| Formula | Space group | Method | Isochoric specific heat capacity (298 K) [J/(g K)] |
|---|---|---|---|
| SrZnAsF | P4/nmm, tetragonal | ML-DFT-r2SCAN | 0.379 |
| Na4TeO5 | P-1, triclinic | ML-DFT-r2SCAN | 0.676 |
| KScSi4N2O7 | Pnma, orthorhombic | ML-DFT-r2SCAN | 0.698 |
| Be2YAgSe4 | P2/m, monoclinic | ML-r2SCAN+rVV10 | 0.336 |
| NaScGeO4 | Pnma, orthorhombic | ML-DFT-r2SCAN | 0.642 |
| Rb2NiF4 | I4/mmm | ML-r2SCAN+U | 0.518 |
| AgScZrS4 | Imma | ML-r2SCAN+rVV10 | 0.425 |
| NaLi3Tl4F16 | Pn-3m, cubic | ML-DFT-r2SCAN | 0.447 |
| PrSc3S6 | P2_1/m, monoclinic | ML-DFT-r2SCAN | 0.483 |
| CdNi2O3 | Cc | ML-DFT-r2SCAN | 0.436 |
| Sc3Mn2V8B9O28 | R-3, rhombohedral | ML-r2SCAN+U | 0.672 |
| thulium niobate | P-1, triclinic | ML-DFT-r2SCAN | 0.349 |
| Li4Fe5As2O22 | P2_1, monoclinic | ML-r2SCAN+U | 0.728 |
| NaAlZn8In3Ag3S16 | P-1, triclinic | ML-r2SCAN+rVV10 | 0.411 |
| KClO2 | Cm | ML-DFT-r2SCAN | 0.788 |
| ZnSnSbP | R3m, rhombohedral | ML-r2SCAN+rVV10 | 0.276 |